Estimated by a model fitted to DFT

Ir, In_Ir + V_Ir complex, fcc; surrogate r2SCAN; rate-limiting migration barrier: 2.66 eV
AlAs, vacancy-mediated C_As (V_As partner), q = -2, zinc-blende; ML-predicted r2SCAN; diffusion barrier: 2.56 eV
Si, vacancy-mediated Nb_Si (V_Si partner) in charge state 0, diamond-cubic; estimated HSE06; kinetic barrier to long-range diffusion: 2.17 eV
crystalline InGaZnO4, with Ga and Zn ordered in rows, diffusing Ti interstitials in the +2 charge state; ML-predicted r2SCAN; long-range migration barrier: 1.19 eV
litharge-type SnO, Zr interstitial in charge state +2; estimated HSE06; hopping barrier for long-range diffusion: 1.11 eV
ZnO in P63mc, 0 state of Ti_Zn + V_Zn complex, wurtzite; estimated HSE06; hopping barrier for long-range diffusion: 1.54 eV
C, interstitially diffusing Zn with charge 0, diamond-cubic; ML-predicted HSE06; activation energy for migration: 1.71 eV
fluorite-type NiSi2, Ge_Si + V_Si complex; ML-r2SCAN; hopping barrier for long-range diffusion: 1.58 eV
Ga2O3, interstitial Pd atoms [+2], β-phase; ML-estimated r2SCAN; migration barrier: 0.92 eV
SiC in P63mc, interstitial copper diffusion, 4H, charge 0; ML-r2SCAN; energy barrier for diffusion (excluding formation): 1.22 eV
Si2N2O in Cmc21, C on N moving with a neighbouring V_N in the -2 charge state, orthorhombic; ML-r2SCAN; kinetic barrier to long-range diffusion: 4.4 eV
germanium, interstitially diffusing Mn [+1]; estimated r2SCAN; diffusion barrier: 0.38 eV
GaN in P63mc, +3 state of Mn_int, wurtzite; ML-HSE06; rate-limiting migration barrier: 1.28 eV
ZnS in F-43m, Pd migration by the interstitial mechanism, zinc-blende, charge +2; ML-estimated r2SCAN; migration barrier: 0.84 eV
ZrO2 in P42/nmc, Cl_O with a neighbouring V_O in the +3 charge state, tetragonal; ML-r2SCAN; diffusion barrier: 1.33 eV
GaSb in F-43m, Mn(i)(+2), zinc-blende; ML-r2SCAN; rate-limiting migration barrier: 0.57 eV
YOF in R-3m, Fe migration by the vacancy mechanism, rhombohedral, on Y's site, paired with a vacancy of Y, charge -3; ML-estimated r2SCAN; activation energy for migration: 2.78 eV
Al2O3 in C2/m, C migration by the vacancy mechanism, θ-phase, on O's site, paired with a vacancy of O, charge +2; ML-r2SCAN; diffusion barrier: 2.53 eV
SiO2 in P3221, Fe migration by the interstitial mechanism, α-quartz, charge 0; ML-estimated r2SCAN; diffusion barrier: 0.34 eV
zinc-blende ZnSe, Bi_int^-1; estimated HSE06; migration enthalpy: 0.97 eV
GeO2 in P3121, S migration by the interstitial mechanism, α-quartz, charge -2; ML-estimated r2SCAN; migration barrier: 0.49 eV
monoclinic HfO2, interstitial In atoms with charge +1; ML-predicted r2SCAN; migration barrier: 2.17 eV
ZrSiO4, C on interstitial sites [+2], zircon-type; estimated r2SCAN; migration energy: 1.6 eV
Ta, vacancy-assisted Mg on Ta sites (with V_Ta), bcc; surrogate r2SCAN; migration barrier: 0.79 eV